Machine-learning estimates, not calculations

## bulk 2H-MoS2, Zn on Mo's site next to interstitial C
surrogate HSE06 results
remark: shallow levels aren't counted
ε(0/-1) measured down from the conduction band edge: 0.99 eV

## zinc-blende SiGe (F-43m), Cu_i interstitial beside a vacant Si site, an ordered alloy
estimated HSE06 results
remark: shallow levels aren't counted
transition level below conduction band (+1/0): 1.06 eV

## MgO (Fm-3m), In_Mg substitutional defect immediately neighbouring one P atom in place of a host O atom
ML-HSE06 results
remark: shallow levels aren't counted
depth of the +2/+1 level below the CBM: 4.9 eV

## α-GaN, single Zr atom replacing Ga and substitutional Mn on the Ga site on neighbouring sites
ML-HSE06 results
remark: shallow levels aren't counted
CBM-referenced depth of ε(+1/0): 2 eV

## zinc-blende BAs, F_As-F_As complex
ML-estimated HSE06 results
remark: shallow levels aren't counted
+1/0 level below the conduction band minimum: 1.13 eV

## diamond cubic Si (Fd-3m), one Ga atom in place of a host Si atom as a nearest neighbour of Ag at a site normally held by Si
estimated HSE06 results
remark: shallow levels aren't counted
E_C − ε(+1/0): 1.02 eV

## cubic diamond (C), Se_C-Li_i pair
ML-estimated HSE06 results
remark: shallow levels aren't counted
CBM-referenced depth of ε(+1/0): 1.45 eV

## 3C-SiC (F-43m), complex of a Co atom at an interstitial site and an extra, interstitial F atom
ML-predicted HSE06 results
remark: shallow levels aren't counted
transition level below conduction band (+1/0): 0.95 eV

## α-Al2O3, complex of a Li atom occupying an Al site and Sr at an Al site
estimated HSE06 results
remark: shallow levels aren't counted
transition level below conduction band (0/-1): 6.56 eV

## zinc-blende InP, complex of Li at an In site and Zr on the In site
surrogate HSE06 results
remark: shallow levels aren't counted
depth of the 0/-1 level below the CBM: 1.24 eV

## monoclinic HfO2, manganese at a hafnium site paired with yttrium replacing a hafnium atom
surrogate HSE06 results
remark: shallow levels aren't counted
+2/+1 thermodynamic level below the CBM: 5.49 eV

## beta-Ga2O3 (C2/m), Li on Ga's site next to interstitial Cr
ML-estimated HSE06 results
remark: shallow levels aren't counted
energy of the +1/0 transition below the conduction band bottom: 2.02 eV

## α-quartz SiO2, Be substituting for Si next to Mg on the Si site
estimated HSE06 results
remark: shallow levels aren't counted
charge transition level (+1/0) below the conduction band minimum: 6.96 eV

## bulk hexagonal BN, W_B-V_B pair
ML-estimated HSE06 results
remark: shallow levels aren't counted
energy of the +2/+1 transition below the conduction band bottom: 4.67 eV

## hexagonal La2O3, strontium replacing a lanthanum atom beside a fluorine atom occupying an oxygen site
estimated HSE06 results
remark: shallow levels aren't counted
depth of the +1/0 level below the CBM: 4.86 eV

## fluorite CaF2, complex of F at a Ca site and an extra, interstitial Cr atom
ML-estimated HSE06 results
remark: shallow levels aren't counted
distance of the -2/-3 level below the conduction band: 2.47 eV

## zinc monoxide (ZnO), interstitial Cu neighboring interstitial vanadium
ML-predicted HSE06 hybrid DFT results
remark: shallow levels aren't counted
(+5/+4) level's depth below the conduction band minimum: 2.37 eV

## bixbyite In2O3 (Ia-3), O monovacancy as a nearest neighbour of an extra Be atom between lattice sites
ML-HSE06 results
remark: shallow levels aren't counted
transition level below conduction band (+4/+2): 0.72 eV

## monoclinic ZrO2, extra N atom between lattice sites and one Ge atom in place of a host Zr atom side by side
ML-HSE06 results
remark: shallow levels aren't counted
distance of the -1/-2 level below the conduction band: 1.59 eV

## w-AlN, Be_Al-Sn_Al pair
ML-predicted HSE06 results
remark: shallow levels aren't counted
0/-2 thermodynamic level below the CBM: 0.64 eV

## orthorhombic Si2N2O, potassium interstitial beside a B_Si substitution
ML-predicted HSE06 results
remark: shallow levels aren't counted
E_C − ε(0/-2): 0.52 eV

## Hf0.5Zr0.5O2 in hafnia's polar orthorhombic form, with Hf and Zr in alternate (001) planes, La_Zr-Sc_Hf pair
estimated HSE06 results
remark: shallow levels aren't counted
energy of the 0/-2 transition below the conduction band bottom: 4.32 eV

## β-Si3N4, nearest-neighbor pair of lutetium at a silicon site and arsenic at a silicon site
surrogate HSE06 results
remark: shallow levels aren't counted
charge transition level (-2/-4) below the conduction band minimum: 0.17 eV

## rutile GeO2, Ca_Ge-Y_Ge pair
estimated HSE06 results
remark: shallow levels aren't counted
ε(+1/0) measured down from the conduction band edge: 3.34 eV